compound  theory  remark  Schottky barrier height for electrons [eV]
In(001)/single-layer PbI2 contact  ML-r2SCAN+rVV10 with HSE06 band edges  this method failed a lab check  -0.20
monolayer MoS2 on ZrTe2  ML-r2SCAN+rVV10 with HSE06 band edges  this method failed a lab check  0.82